We used a machine-learned model to estimate what the named method would give for every value below; these are not calculations or measurements. Some random noise has been added.

Result for a vacancy whose nearest neighbours include four Bi in elemental silicon-I after capturing an extra Cl atom between lattice sites, ML-estimated HSE06 level, interstitial trapping energy (energy before capture minus energy after, neutral charge states throughout): 0.3 eV.
For a system consisting of one Cu atom in an interstitial position bound to a vacancy whose nearest neighbours include two Se in diamond-cubic Ge, the ML-estimated HSE06 interstitial binding energy (relative to the existing neutral cluster and a distant neutral interstitial, positive if bound) is about 2.6 eV.
Within the ML-estimated HSE06 approximation, the Eb (energy cost of separating the pair) for neutral defects for a Moᵢ-La(Ge) pair in Ge takes the value 2.29 eV.
Result for a substitutional Nb dopant neighboring Ta in an interstitial position in diamond cubic Si, ML-estimated HSE06 level, binding energy (positive if they attract) (between neutral defects): 1.59 eV.
Q: What is the ML-estimated HSE06 pairing energy (neutral pair from neutral constituents, positive means attraction) for As on Ge's site next to interstitial Fe in zinc-blende SiGe (F-43m, an ordered alloy)? A: 0.7 eV.
Note on the H-Cr pair (H(Ge)–Cr(i)) in zinc-blende SiGe (No. 216, alloy with ordered site occupancy): pairing energy (energy released on pairing) for neutral pair from neutral constituents with ML-estimated HSE06 is 2.40 eV.
We report the ML-estimated HSE06 binding energy Eb for neutral defects (energy released on pairing) for the Au_{Si}-Zn_{i} associate in Si-I as 1.6 eV.
Estimated binding energy of the complex (positive if bound) for neutral pair from neutral constituents for the Be–Sr complex (Be_Ge–Sr_Ge) in germanium (ML-estimated HSE06): 1.4 eV.
This section concerns a pair made of Cr on a lattice site and In on a lattice site in Ge, whose binding energy (positive if they attract) (between neutral defects) in ML-estimated HSE06 is 0.2 eV.
The short answer is that the ML-estimated HSE06 binding energy (positive if they attract) (between neutral defects) for the Sb<sub>Si</sub>–W<sub>Si</sub> center in zinc-blende Si<sub>0.5</sub>Ge<sub>0.5</sub> (ordered mixed crystal) is about 1.0 eV.
Evaluating the neutral-interstitial binding energy for the complex formed when interstitial Al joins the Zn4V complex in diamond-cubic germanium with ML-estimated HSE06 gives 3.3 eV.
[ML-estimated HSE06] The complex binding energy for neutral defects (energy released on pairing) for La on Ge's site next to Li on Ge's site in diamond-cubic Ge (Fd-3m) is 2.63 eV.
The entry for Cd replacing Si next to Bi replacing Si in zinc-blende SiGe (chemically ordered alloy) records the ML-estimated HSE06 pair binding energy (positive = bound) for neutral defects as 1.24 eV.
Using ML-estimated HSE06, we find that the pair binding energy (neutral pair from neutral constituents, positive = bound) for Zn_i-W_i in zinc-blende SiGe (ordered alloy structure) is 0.9 eV.
ML-estimated HSE06 predicts the overall cluster binding energy (all species neutral, positive when more stable than the fully separated parts) for a complex of one vacancy and one Sn and one Se on adjoining lattice sites in diamond cubic Si to be about 3.9 eV.
The ML-estimated HSE06 functional places the binding energy of the complex for neutral defects (positive if bound) for scandium at a substitutional site adjacent to beryllium at a substitutional site (Sc<sub>Si</sub>–Be<sub>Si</sub>) in diamond cubic Si at 1.85 eV.
This section concerns a substitutional La atom complexed with a substitutional Nb atom (La_Ge–Nb_Ge) in diamond-cubic Ge, whose pairing energy for neutral defects (energy released on pairing) in ML-estimated HSE06 is 3.0 eV.
